{"formula": "tetragonal Mg₃₅V₂₁Cr₁₄Ni₇Ir", "sg": "P4/mmm", "xc": "ML-DFT (r2SCAN)", "predicted band gap [eV]": 0.00}
{"formula": "largely disordered LaZn/amorphous Al₂O₃, interfacial oxygen 4.5 nm⁻²", "xc": "ML-DFT (r2SCAN)", "remark": "a learned potential made the glass; this method failed a lab check", "effective work function [eV]": 3.26}
{"formula": "monoclinic SrCuVTe₃", "sg": "P2₁/m", "xc": "ML-hybrid DFT (HSE06)", "predicted band gap [eV]": 0.00}
{"formula": "orthorhombic CsAgF₂", "sg": "Cmcm", "xc": "ML-hybrid DFT (HSE06)", "predicted band gap [eV]": 3.47}
{"formula": "RbSr2IO6", "sg": "R-3", "xc": "ML-DFT (r2SCAN)", "shear modulus [GPa]": 25.6}
{"formula": "interface between Ga(010) and Ni₂B(101)", "xc": "ML-r2SCAN+rVV10", "remark": "this method failed a lab check", "work of separation [J/m²]": 3.21}
{"formula": "amorphous Bi20Se80", "xc": "ML-r2SCAN+rVV10", "remark": "a learned potential made the glass", "density [g/cm³]": 5.18}
{"formula": "P dissolved in Ni at 900 K", "xc": "ML-DFT (r2SCAN)", "free energy of segregation to grain boundaries [eV]": -1.00}